Surrogate-model predictions

Q: What does surrogate r2SCAN+rVV10 give for LaRu2(111) grown on Nb4AlC3(0001)?
A: The ideal work of separation (W_sep) is 2.99 J/m^2.